These calculated values have been blurred a little, so none is exact

| crystal | symmetry | case | functional | remark | result |
|---|---|---|---|---|---|
| Ga2O3 | C2/m | Mo migration by the interstitial mechanism, β-phase, charge +4, unpaired electrons: 2 | approximate r2SCAN meta-GGA | r2SCAN's barrier changed by +0.31 eV from the smaller supercell to the larger, so it may not be converged in the cell's size; In r2SCAN a form with the displaced host atom further from the guest, or the host further rearranged, lies up to 0.3 eV below the lowest compact form | migration barrier (along [0 0 1]) 0.99 eV |
| CuAu-I ordered InGaAs2 | P-4m2 | S on As's site next to a vacancy of In, an ordered alloy | approximate HSE06 hybrid DFT | v_In can rearrange into a lower defect | binding energy (positive if they attract) (S_As(+1) + v_In(-2) + e⁻ → S_As–v_In(-2)) 1.2 eV |
| monoclinic ZrO$_2$ | - | C-Ge pair (C$_\text{O}$–Ge$_\text{Zr}$) | approximate HSE06 hybrid DFT | some electrons of C_O–Ge_Zr(-4) may be the host's own | binding energy (positive if they attract) (C_O(-2) + Ge_Zr(-2) → C_O–Ge_Zr(-4)) -0.61 eV |
| α-Al2O3 | R-3c | Hf on Al's site next to Zn on Al's site | approximate HSE06 hybrid DFT | Hf_Al–Zn_Al(-2) is lower with its parts further apart | binding energy (positive if they attract) (Hf_Al(-1) + Zn_Al(-1) → Hf_Al–Zn_Al(-2)) -0.23 eV |
| HfO2 | Pca21 | Mg on Hf's site next to Ti on Hf's site | approximate HSE06 hybrid DFT | - | transition level above valence band (-2/-3) 4.02 eV |
| rutile SnO$_2$ | #136 | Al-Ta pair (Al$_\text{Sn}$–Ta$_\text{Sn}$) | approximate HSE06 hybrid DFT | - | binding energy (positive if they attract) (Al_Sn(-1) + Ta_Sn(+1) → Al_Sn–Ta_Sn(0)) 0.61 eV |
| 2H-WS2 | P63/mmc | Mo on W's site next to a vacancy of W | approximate HSE06 hybrid DFT | - | binding energy (positive if they attract) (Mo_W(0) + v_W(-1) → Mo_W–v_W(-1)) -0.15 eV |
| ZrSiO$_4$ | #141 | Br$_\text{i}$ diffusion, zircon-type, q = -1 | approximate HSE06 hybrid DFT | In r2SCAN a form with the displaced host atom further from the guest, or the host further rearranged, lies up to 1.1 eV below the lowest compact form | migration barrier (along [0 0 1]) 0.32 eV |
| LaAlO$_3$ | #167 | Fe$_\text{i}$ diffusion, rhombohedral, q = +3, unpaired electrons: 3 | approximate r2SCAN meta-GGA | - | migration barrier (along [1 2 -1]) 1.98 eV |
| wurtzite AlN | - | Ca-vacancy pair (Ca$_\text{Al}$–v$_\text{Al}$) | approximate HSE06 hybrid DFT | Ca_Al–v_Al can rearrange into a lower defect; v_Al can rearrange into a lower defect | binding energy (positive if they attract) (Ca_Al(-1) + v_Al(-1) → Ca_Al–v_Al(-2)) -0.14 eV |
| diamond cubic Si | - | Au-Sb pair (Au$_\text{Si}$–Sb$_\text{Si}$) | approximate HSE06 hybrid DFT | - | transition level above valence band (0/-1) 0.88 eV |
| 4H-SiC | - | Al-B pair (Al$_\text{Si}$–B$_\text{C}$) | approximate HSE06 hybrid DFT | - | binding energy (positive if they attract) (Al_Si(0) + B_C(+1) + 3 h⁺ → Al_Si–B_C(+4)) 1.56 eV |
| zinc-blende GaP | F-43m | O on P's site next to interstitial H | approximate HSE06 hybrid DFT | - | transition level above valence band (+2/0) 1.29 eV |
| alpha-SnO | - | In-vacancy pair (In$_\text{Sn}$–v$_\text{Sn}$) | approximate HSE06 hybrid DFT | - | binding energy (positive if they attract) (Fermi level at mid-gap) -0.4 eV |
| InGaZnO$_4$ | #10 | Si-Sn pair (Si$_\text{Ga}$–Sn$_\text{In}$), atomically ordered alloy | approximate HSE06 hybrid DFT | - | binding energy (positive if they attract) (Si_Ga(+1) + Sn_In(+1) → Si_Ga–Sn_In(+2)) -0.43 eV |
| hexagonal La$_2$O$_3$ | #164 | N-N pair (N$_\text{O}$–N$_\text{O}$) | approximate HSE06 hybrid DFT | a level of N_O–N_O may be missing | transition level above valence band (+2/-2) 2.76 eV |